Machine-learning estimates, not calculations

ML-estimated r2SCAN predicts that vacancy-assisted Fe on C sites (with V_C) [0] in diamond has a migration barrier of 7.83 eV.
ML-r2SCAN gives interstitial gallium diffusion in Ge (Fd-3m) (diamond-cubic, charge -1) a diffusion barrier of 0.81 eV.
estimated HSE06 predicts that Mn_i(+1) in HfSiO4 (zircon-type) has a migration enthalpy of 0.57 eV.
surrogate r2SCAN predicts that diffusing Mn interstitials [+2] in GaP (F-43m) (zinc-blende) has an energy barrier for diffusion (excluding formation) of 0.92 eV.